# Properties predicted by machine learning (not simulated directly)

Al2SiAg2Pb2Se10 in I-4, No. 82
functional: ML-r2SCAN+rVV10
C44: 11.0 GPa